Estimates from a network trained on simulations for possibly hypothetical materials

MgSiTeO5 (C2/c) by ML-HSE → predicted direct gap E_g,dir with spin-orbit coupling included 4.36 eV
SnHfSrCdO6 (F-43m) by ML-r²SCAN → predicted direct gap E_g,dir with spin-orbit coupling included 3.72 eV
FeAs4 (C222_1) by ML-r²SCAN → predicted direct gap E_g,dir with spin-orbit coupling included 0.80 eV
LuIrCl6 (C2) by ML-HSE → predicted direct gap E_g,dir with spin-orbit coupling included 3.64 eV
Li6Ge2PbSe3S5 (Cm) by ML-r²SCAN → predicted direct gap E_g,dir with spin-orbit coupling included 2.13 eV
HfLiCsTe3 (P2_1/m) by ML-r2SCAN+rVV10 → predicted direct gap E_g,dir with spin-orbit coupling included 0.65 eV
LiTl3Se2O8 (P-3m1) by ML-r²SCAN → predicted direct gap E_g,dir with spin-orbit coupling included 3.83 eV
KRbCsI3 (Pmmm) by ML-HSE → predicted direct gap E_g,dir with spin-orbit coupling included 4.54 eV
Ag2TaVO6 (P21212) by ML-HSE → predicted direct gap E_g,dir with spin-orbit coupling included 2.95 eV
Ca3P6O6N8 (P-3) by ML-HSE → predicted direct gap E_g,dir with spin-orbit coupling included 6.01 eV
Ca2P2S6 (P2_1/c) by ML-HSE → predicted direct gap E_g,dir with spin-orbit coupling included 4.23 eV
HfLi2SeO2 (I4/mmm) by ML-HSE → predicted direct gap E_g,dir with spin-orbit coupling included 3.07 eV
CaGaSbO5 (C2/c) by ML-r²SCAN → predicted direct gap E_g,dir with spin-orbit coupling included 3.32 eV
BiAgSrTe3 (Cmcm) by ML-r2SCAN+rVV10 → predicted direct gap E_g,dir with spin-orbit coupling included 0.36 eV
InSr2O3Cl (P4/nmm) by ML-GW (G0W0@r2SCAN) → predicted direct gap E_g,dir with spin-orbit coupling included 4.91 eV
Na2KAlSb2 (Ibam) by ML-HSE → predicted direct gap E_g,dir with spin-orbit coupling included 1.49 eV
La4N2O3 (C2/m) by ML-HSE → predicted direct gap E_g,dir with spin-orbit coupling included 2.37 eV
CuSrSbS3 (P2_12_12_1) by ML-r²SCAN → predicted direct gap E_g,dir with spin-orbit coupling included 1.28 eV
La3Si3Te9MoSe2Cl3 (P-1) by ML-r2SCAN+rVV10 → predicted direct gap E_g,dir with spin-orbit coupling included 0.71 eV
Ta3AlN6 (R-3) by ML-r2SCAN+rVV10 → predicted direct gap E_g,dir with spin-orbit coupling included 1.74 eV
Ra2BiAcO6 (Fm-3m) by ML-HSE → predicted direct gap E_g,dir with spin-orbit coupling included 3.60 eV
BiAcOSe2 (P4/nmm) by ML-r²SCAN → predicted direct gap E_g,dir with spin-orbit coupling included 0.36 eV
Al2H8I3NNd (Pna2_1) by ML-HSE (remark: 4f levels left out) → predicted direct gap E_g,dir with spin-orbit coupling included 3.20 eV
Zn2Rb2Se2S (C2/m) by ML-r2SCAN+rVV10 → predicted direct gap E_g,dir with spin-orbit coupling included 2.30 eV
KGeYCl6 (Amm2) by ML-r2SCAN+rVV10 → predicted direct gap E_g,dir with spin-orbit coupling included 3.95 eV
BaTlNaBr6 (P312) by ML-r2SCAN+rVV10 → predicted direct gap E_g,dir with spin-orbit coupling included 1.90 eV
PbMg3Sr2Br12 (Pnma) by ML-r2SCAN+rVV10 → predicted direct gap E_g,dir with spin-orbit coupling included 3.69 eV
SnCaAg2Se2S2 (Fmm2) by ML-HSE → predicted direct gap E_g,dir with spin-orbit coupling included 1.27 eV
SnMgTeO6 (P321) by ML-HSE → predicted direct gap E_g,dir with spin-orbit coupling included 4.11 eV
C12H34Cl2N4O2As2Pt (P-1) by ML-HSE → predicted direct gap E_g,dir with spin-orbit coupling included 4.62 eV
U2InBP2O14 (P1) by ML-r²SCAN → predicted direct gap E_g,dir with spin-orbit coupling included 2.13 eV
HfDy2O5 (Pnnm) by ML-HSE (remark: 4f levels left out) → predicted direct gap E_g,dir with spin-orbit coupling included 5.30 eV